Surrogate-model predictions

* MAX-phase Ti2GaN(0001) grown on orthorhombic SrCO3(101): surrogate r2SCAN+rVV10 (remark: this method failed a lab check: work of separation) work of separation 1.17 J/m²
* L12 VIr3(100) grown on hexagonal Ti2GaC(0001): surrogate r2SCAN+rVV10 work of separation 6.36 J/m²